Estimated by a model fitted to DFT

According to ML-predicted r²SCAN+rVV10, face-centered cubic Pt(100) on tetragonal SrHCl(001) (remark: this method failed a lab check: work of separation) has an interface separation energy of 0.8 J m⁻².